Estimates for ideal, clean interfaces

At the ML-r2SCAN+rVV10 level, Fm-3m Pd(111) on P-62m Pd2Si(10-10) shows an ideal work of separation of 3.67 J/m^2.

According to ML-r2SCAN+rVV10, Pm-3m ScPt3(110)/F-43m YPtSb(110) (remark: this method failed a lab check: work of separation) has an ideal work of separation of 3.12 J/m^2.

According to ML-r2SCAN+rVV10, P42/mnm MgF2(101)/C2/c ZnSiO3(100) has an ideal work of separation of 0.86 J/m^2.

At the ML-r2SCAN+rVV10 level, Pnma PtSi(100)/P-1 Bi4O7(100) (remark: this method failed a lab check: work of separation) shows an ideal work of separation of 2.36 J/m^2.

At the ML-r2SCAN+rVV10 level, P6/mmm NbAu2(10-10)/Pm-3m TbHg(110) shows an ideal work of separation of 3.27 J/m^2.

According to ML-r2SCAN+rVV10, the Fe(110)/NaTaO3(010) interface (remark: this method failed a lab check: a work of adhesion's change between two substrates) has an ideal work of separation of 0.72 J/m^2.

At the ML-r2SCAN+rVV10 level, the Ca(001)/AlF3(01−12) interface (remark: this method failed a lab check: a work of adhesion's change between two substrates) shows an ideal work of separation of 1.09 J/m^2.

At the ML-r2SCAN+rVV10 level, Im-3m Nb(100)/I41/amd HfSiO4(100) (remark: this method failed a lab check: work of separation) shows an ideal work of separation of 1.5 J/m^2.

At the ML-r2SCAN+rVV10 level, CuZn(110) on MgCO3(10−14) (calcite structure) (remark: this method failed a lab check: a work of adhesion's change between two substrates) shows an ideal work of separation of 0.46 J/m^2.

At the ML-r2SCAN+rVV10 level, P-3m1 Ta2C(01-11)/I41/amd ScVO4(110) (remark: this method failed a lab check: work of separation) shows an ideal work of separation of 1.94 J/m^2.

According to ML-r2SCAN+rVV10, P63/mmc Tm(0001)/R-3m Ti5Al2C3(0001) has an ideal work of separation of 3.2 J/m^2.

At the ML-r2SCAN+rVV10 level, P63/mmc MoSe2(0001)/P63/mmc MgMoN2(10-12) shows an ideal work of separation of 0.35 J/m^2.

At the ML-r2SCAN+rVV10 level, Pm-3m CoGa(110)/Pm-3m ZrRu(111) shows an ideal work of separation of 3.92 J/m^2.

At the ML-r2SCAN+rVV10 level, Cmcm FeAl6(100)/P4/mmm Ba2Nb5O9(001) shows an ideal work of separation of 1.54 J/m^2.

At the ML-r2SCAN+rVV10 level, P63/mcm Ta5N6(0001) on P-4m2 InGaSb2(100) [zincblende (110)] (remark: this method failed a lab check: work of separation) shows an ideal work of separation of 1.91 J/m^2.

According to ML-r2SCAN+rVV10, P63/mmc Ti2AlC(0001)/Pm-3m Ba3SnO(110) has an ideal work of separation of 1.46 J/m^2.

According to ML-r2SCAN+rVV10, Pm-3m TbHg(100)/Fm-3m LiH(100) (remark: this method failed a lab check: work of separation) has an ideal work of separation of 0.86 J/m^2.

At the ML-r2SCAN+rVV10 level, I4/mcm TiSb2(101) on R-3m RbTmO2(10-11) (remark: this method failed a lab check: work of separation) shows an ideal work of separation of 1.05 J/m^2.

According to ML-r2SCAN+rVV10, Fm-3m ScSb(100)/R3m NiS(11-20) has an ideal work of separation of 1.19 J/m^2.

At the ML-r2SCAN+rVV10 level, P-3m1 La2O2S(0001) on P63mc PbI2(0001) shows an ideal work of separation of 0.21 J/m^2.

According to ML-r2SCAN+rVV10, Pm-3n V3Si(100)/Pm-3m ScAl3(100) has an ideal work of separation of 3.46 J/m^2.

At the ML-r2SCAN+rVV10 level, Fm-3m Cu(111)/P-1 Mg2V2O7(001) (remark: this method failed a lab check: work of separation) shows an ideal work of separation of 0.76 J/m^2.

At the ML-r2SCAN+rVV10 level, P-6m2 MoC(11-20)/P4/mmm BaNb4O6(001) shows an ideal work of separation of 1.94 J/m^2.

At the ML-r2SCAN+rVV10 level, Fd-3m HfMo2(100)/I4/mmm Sr4P2O(001) (remark: this method failed a lab check: work of separation) shows an ideal work of separation of 2 J/m^2.

According to ML-r2SCAN+rVV10, Pnnm CrB4(101)/Pm-3m LaZn(110) has an ideal work of separation of 2.8 J/m^2.

According to ML-r2SCAN+rVV10, Pm-3m LuMg(100) on I222 Ag2BaSnSe4(001) (remark: this method failed a lab check: work of separation) has an ideal work of separation of 3.19 J/m^2.

According to ML-r2SCAN+rVV10, P63/mmc Ti2AlN(0001)/Pnma CuSbS2(001) (remark: this method failed a lab check: work of separation) has an ideal work of separation of 3.61 J/m^2.

According to ML-r2SCAN+rVV10, I4/mcm Nb5Si3(110)/Pm-3m Sr3BiN(110) (remark: this method failed a lab check: work of separation) has an ideal work of separation of 1.76 J/m^2.

According to ML-r2SCAN+rVV10, Fm-3m Ir(100)/P-6m2 LiPd(10-11) has an ideal work of separation of 3.82 J/m^2.

At the ML-r2SCAN+rVV10 level, Fm-3m VN(100)/Imma BaPbO3(001) (remark: this method failed a lab check: work of separation) shows an ideal work of separation of 3.31 J/m^2.

At the ML-r2SCAN+rVV10 level, Im-3m Na(110) on Pnma LaScO3(100) (remark: this method failed a lab check: work of separation) shows an ideal work of separation of 0.68 J/m^2.

According to ML-r2SCAN+rVV10, I-42d CuAlSe2(110) on Cmc21 ZrGeTe4(010) has an ideal work of separation of 0.34 J/m^2.